ML estimates for real and hypothetical materials

[ML-r²SCAN] Sr₂YAlS₅ (Cmc2₁): largest longitudinal g = 37 mV m/N
[ML-r²SCAN] RbSrAl3O6 (P21): largest longitudinal g = 54 mV m/N
[ML-r2SCAN+rVV10 and r2SCAN] Sr₂SiAg₄GeSe₄S₄ (C2): largest longitudinal g = 88 mV m/N
[ML-r²SCAN] MgCdS₂ (I4̄2d): largest longitudinal g = 86 mV m/N
[ML-r2SCAN+rVV10 and r2SCAN] CsAlCdAgAsSe₅ (P2₁): largest longitudinal g = 102 mV m/N
[ML-r²SCAN] Ca₄Cd₃H₁₄ (P6̄2m): largest longitudinal g = 66 mV m/N
[ML-r2SCAN+rVV10 and r2SCAN] Sr₈Sb₄SeS (I4̄): largest longitudinal g = 44 mV m/N
[ML-r²SCAN] BaBe(PO₄)Cl (Cc): largest longitudinal g = 72 mV m/N
[ML-r2SCAN+rVV10 and r2SCAN] Mg3Zn3Te5Se (F-43m): largest longitudinal g = 21 mV m/N
[ML-r²SCAN] KB₃N₂O₃ (Pm): largest longitudinal g = 76 mV m/N
[ML-r2SCAN+U and HSE06] FeZrNbO₆ (P4₂nm): largest longitudinal g = 3 mV m/N
[ML-r²SCAN] MgBeZn₁₀Se₁₂ (P2): largest longitudinal g = 6 mV m/N
[ML-r²SCAN] Pb₄Hf₄O₁₁ (Pm): largest longitudinal g = 62 mV m/N
[ML-r2SCAN+rVV10 and r2SCAN] Rb3Y3Sn2PbSe12 (P21): largest longitudinal g = 81 mV m/N
[ML-r²SCAN] NiZn₄O₅ (I4̄m2): largest longitudinal g = 86 mV m/N
[ML-r²SCAN] ZnSrSi₂As₄ (I4̄): largest longitudinal g = 64 mV m/N